# ML estimates for known or invented materials (not simulated directly)

With ML-r2SCAN+rVV10 with HSE06 band edges, we obtain for P4/nmm LaOF(100) on C2/c Ta2O5(110), fit 2 a barrier height for holes going from LaOF to Ta$_2$O$_5$ of 0.00 eV.
Calculations on O on F's site in MgIrF6 in R-3 with ML-DFT-HSE06 (remark: further charges may be stable) yield a (0/-) thermodynamic transition level above the valence band edge of 2.52 eV.
Calculations on P6/mmm TaB2(10-11) on Pnma NiSi(001) with ML-r2SCAN+rVV10 (remark: this method failed a lab check) yield a work of separation (WoS) of 2.72 J m-2.
Calculations on YAgCdF$_6$ in P4$_2$nm with ML-DFT-r2SCAN yield an estimated bandgap energy of 2.67 eV.
With ML-r2SCAN+rVV10, we obtain for NiIn2Se2S2 in R-3m an electron effective mass m* of 0.68 m₀.
Calculations on the TiN(110)/single-layer SnS junction with ML-r2SCAN+rVV10 with HSE06 band edges (remark: this method failed a lab check) yield a Φ$_{Bn}$ of 1.05 eV.
With ML-r2SCAN+rVV10, we obtain for a-WO$_3$–TeO$_2$–ZnO (53 mol% WO$_3$, 35 mol% TeO$_2$, 12 mol% ZnO) (remark: a learned potential made the glass) a formation energy E$_f$ of -1.87 eV per atom.
With ML-r2SCAN+rVV10, we obtain for amorphous Nb79Zr19Ge2 oxide (remark: a learned potential made the glass) a formation energy E$_f$ of -2.96 eV per atom.
Calculations on the (101) face of EuNiF$_5$ in C2/c (from the bulk band edges) with ML-r2SCAN+U yield an ionization potential of 7.77 eV.
Calculations on Tl-doped Ag at 850 K with ML-DFT-r2SCAN yield a grain boundary segregation free energy of -0.23 eV.
With ML-DFT-r2SCAN, we obtain for Cr5Pd in P4/mmm an intraband plasma frequency of 2.79 eV.
Calculations on the Sb(0001)/single-layer ZrS$_2$ junction with ML-r2SCAN+rVV10 with HSE06 band edges (remark: this method failed a lab check) yield a Φ$_{Bn}$ of 0.25 eV.
With ML-DFT-HSE06, we obtain for Li on Zn's site in Ba2ZnSi2O7 in C2/c (remark: further charges may be stable) a (0/-) thermodynamic transition level above the valence band edge of 0.84 eV.
With ML-r2SCAN+U, we obtain for SrLaTiO$_4$ in Aem2 an electron effective mass m* of 1.17 m₀.
Calculations on neutral V$_{Ti}$ in Ti$_4$PdAu in P4/mmm (in the titanium-rich limit) with ML-DFT-r2SCAN yield an E$_{form}$ of 2.36 eV.
Calculations on In0.125Al0.875As0.9375Sb0.0625/In0.4375Al0.5625As on InP(001) with ML-HSE06 + SOC (remark: this method failed a lab check) yield a barrier height for holes going from In$_{0.125}$Al$_{0.875}$As$_{0.9375}$Sb$_{0.0625}$ to In$_{0.4375}$Al$_{0.5625}$As of 0.02 eV.
With ML-DFT-HSE06, we obtain for Co8Ni9Ge7Rh14 in I4/mmm an estimated bandgap energy of 0.00 eV.
With ML-r2SCAN+rVV10, we obtain for a neutral Se vacancy in RbSbSe2 in P-1 (Se-rich) an E$_{form}$ of 1.54 eV.
With ML-DFT-HSE06, we obtain for the (100) face of CdAgPb$_3$BrO$_4$ in P$\bar{1}$ (from the bulk band edges) an ionization potential of 5.68 eV.
Calculations on amorphous W68Al19Hf13 oxide with ML-r2SCAN+rVV10 (remark: a learned potential made the glass) yield a gravimetric density of 5.42 g cm⁻³.
Calculations on a-Si$_{0.69}$Al$_{0.27}$La$_{0.04}$O$_{1.25}$N$_{0.4}$ with ML-DFT-r2SCAN (remark: a learned potential made the glass) yield an energy of formation of -2.48 eV per atom.
With ML-r2SCAN+U+rVV10, we obtain for Na$_4$MnTeO$_6$ in C2 a K$_0$ of 89 GPa.
With ML-DFT-r2SCAN, we obtain for Na3LiMnSn4O12 in P2/m a rigidity modulus of 47.4 GPa.
With ML-r2SCAN+rVV10, we obtain for Rb$_2$Se in P6$_3$/mmc a rigidity modulus of 8.4 GPa.